Surrogate-model predictions for materials that may not exist (not first-principles results).

We ran ML-r²SCAN+rVV10 on Ir6 Np1 Os3 Ti9 Y2 [R3m] and found that its incompressibility is 189 GPa.
We ran ML-DFT (r2SCAN) on Au5 In1 Y4 [P4/mmm] and found that its incompressibility is 93 GPa.
When Hf4AlC2 [P-1] is calculated with ML-DFT (r2SCAN), the incompressibility is 154 GPa.
We ran ML-DFT (r2SCAN) on O6 Se1 Sr3 [R-3] and found that its incompressibility is 105 GPa.
When Al5 Sb3 Se3 [Pmm2] is calculated with ML-r²SCAN+rVV10, the incompressibility is 40.9 GPa.
When Ge3 Ti1 [C2/c] is calculated with ML-DFT (r2SCAN), the incompressibility is 101 GPa.
We ran ML-DFT (r2SCAN) on Be2 Ge3 O2 Sn3 [Cmcm] and found that its incompressibility is 68 GPa.
We ran ML-r²SCAN+D4 on N1 Ra2 [R-3m] and found that its incompressibility is 15.1 GPa.
When Hf4CoRu3 [Pmmm] is calculated with ML-DFT (r2SCAN), the incompressibility is 194 GPa.
We ran ML-r²SCAN+U on Cr2 Mg3 O7 [Cmc21] and found that its incompressibility is 188 GPa.
When CsMgAuSe2 [Cmme] is calculated with ML-r²SCAN+rVV10, the incompressibility is 23.6 GPa.
When Ir1 P2 Si3 [P1] is calculated with ML-DFT (r2SCAN), the incompressibility is 142 GPa.